# Machine-learning estimates for possibly hypothetical materials (not simulated directly)

ML-r²SCAN run on La2Mn3RuAs4 (P-4m2) finished: ω_p,max = 2.16 eV
ML-r²SCAN run on Ti6MoIn5 (C2/m) finished: dielectric loss factor ε″ at 633 nm wavelength = 22.8
ML-r²SCAN run on CaLa2Sc (P4/m) finished: net magnetization = 0.001 μ_B/atom
ML-r²SCAN run on Al2NbO5F (Pca21) finished: energy offset between the first and second valence bands = 0.004 eV